Values estimated by a neural network for known or invented materials:

We ran ML-r2SCAN, without spin-orbit coupling, over all directions on Li$_{2}$BaSiSe$_{4}$ (space group Pc, no. 7) and found that its m$_{e}$* is 0.81 m0.